| compound | symmetry | theory | result |
|---|---|---|---|
| Y2CuO4 | No. 135 | ML-HSE06 hybrid DFT | predicted minimum vertical band gap in the presence of SOC 3.20 eV |
| CaEuCl4 | No. 123 | ML-r²SCAN+rVV10 | separation between the lowest conduction band and the next one of the same spin 0.26 eV |
| orthorhombic Bi2TeO5(100) covered by cubic KTaO3(110) | - | ML-r²SCAN+rVV10 with HSE06 band edges | conduction band discontinuity ΔEc (positive if higher in KTaO3) -0.58 eV |
| B18H12N6NiS4 | P-1 | ML-r²SCAN+rVV10 shifted to the HSE06 gap | ideal solar cell efficiency η (thickness L = 0.5 μm, direct absorption) 7.3 % |